Surrogate-model predictions

{"formula": "α-quartz SiO2", "sg": "P3221", "case": "C on O's site next to interstitial C", "xc": "ML-HSE06", "binding energy for C_O (q = -1) + Cᵢ (q = 0) → (C_O–Cᵢ) (q = -1) (> 0 is attractive) [eV]": 3.51}
{"formula": "4H-SiC", "sg": "P63mc", "case": "P on Si's site next to Se on C's site", "xc": "surrogate HSE06", "binding energy for P_Si (q = +1) + Se_C (q = 0) + 2 e⁻ → (P_Si–Se_C) (q = -1) (> 0 is attractive) [eV]": 1.02}